Estimated by a model fitted to DFT

| Formula | Functional | Remark | Work of separation [J/m^2] |
|---|---|---|---|
| Pmn21 WTe2(001) on Fm-3m Ni(100) | estimated r2SCAN+rVV10 | - | 1.6 |
| Al3Sc(111) on Mg-ended KMgF3(001) (cubic perovskite structure) | estimated r2SCAN+rVV10 | this method failed a lab check: a work of adhesion's change between two substrates | 0.57 |
| B2 YAg(110)/cubic LaTe(100) interface | estimated r2SCAN+rVV10 | - | 1.2 |
| L12 Ni3Si(111)/hexagonal Ta2GaC(0001) interface | estimated r2SCAN+rVV10 | - | 5.27 |
| rhombohedral RbSmSe2(0001)/trigonal Ge2Sb2Te5(0001) interface | estimated r2SCAN+rVV10 | - | 0.32 |
| cubic LaPb3(100)/C15 MgCu2(100) interface | estimated r2SCAN+rVV10 | - | 2.04 |
| orthorhombic BaPd(010)/rhombohedral Ca2PI(10-14) interface | estimated r2SCAN+rVV10 | this method failed a lab check: work of separation | 0.7 |
| tetragonal Ta2B(001)/tetragonal MoO2(100) interface | estimated r2SCAN+rVV10 | - | 3.69 |
| AlB2-type ThNi2(10-11)/hcp Os(10-11) interface | estimated r2SCAN+rVV10 | - | 4.74 |
| Os(0001) on Hf-ended HfB2(0001) (aluminium diboride structure) | estimated r2SCAN+rVV10 | this method has passed no lab check, and failed one on pairs that react | 5.87 |
| Fm-3m ScB12(110) on R-3c Fe2O3(01-12) | estimated r2SCAN+rVV10 | this method failed a lab check: work of separation | 2.59 |
| orthorhombic Co2Si(101)/hexagonal LaCu2(10-11) interface | estimated r2SCAN+rVV10 | - | 3.33 |
| CsCl-type HoHg(111)/hexagonal Ti2AlC(0001) interface | estimated r2SCAN+rVV10 | - | 3.01 |
| Pnnm CrB4(100) on P63/mmc Os(0001) | estimated r2SCAN+rVV10 | - | 4.85 |
| Pm-3m YPt3(110) on R-3m Ba3Nb2O8(01-12) | estimated r2SCAN+rVV10 | this method failed a lab check: work of separation | 1.48 |
| hexagonal Ni3N(10-11)/orthorhombic InPO4(112) interface | estimated r2SCAN+rVV10 | this method failed a lab check: work of separation | 1.63 |